Estimates, from a fitted model

Each compound, then its ML-estimated Debye temperature [K]
BiSr2PO6: 323
Ba0.98K0.02Cd2As2 (P-3m1, #164): 231
BaZn3Pd: 189
LuAlNi4: 373
RbBa2Co3O6: 294
Zr0.9Te0.1MoFe: 331
DyGeP: 342
LaPt0.71Ge1.29: 245
Zr2Pt: 204
LiAl0.67Zn0.33: 482
LaLu2: 163
Cr0.04Xe0.96: 69.4
Ca5Ti3Cr4O17: 665
Cu2Mo2C3: 457
Rb3S4: 187
K0.95Ni1.86Se1.5Ga0.5: 213